Output of a DFT surrogate for known or invented materials (not simulated directly):

When Fm-3m Rb2TeCl6(100) on Fm-3m KF(100) is calculated with ML-r2SCAN+rVV10 with HSE06 band edges, the band offset VBM(film) − VBM(substrate) is 2.5 eV.
When a crystalline W₃Rh/a-HfO₂ stack is calculated with ML-r2SCAN meta-GGA (remark: a learned potential made the glass), the unrelaxed work of separation is 2.9 J/m2.